Machine-learning estimates, not calculations

compound & functional & W_sep [J m-2] \\
\hline
orthorhombic La4O4Se3(100) with a rhombohedral B(10-11) overlayer & ML-r²SCAN+rVV10 & 1.4 \\
tetragonal InBi(001) with a hexagonal NbGe2(10-11) overlayer & ML-r²SCAN+rVV10 & 1.2 \\